Estimated by a model fitted to DFT

When Sb on Si's site next to interstitial Co in diamond cubic Si (space group Fd-3m) is calculated with ML-estimated HSE06, the pairing energy (energy released on pairing) for EF at the CBM is 0.06 eV.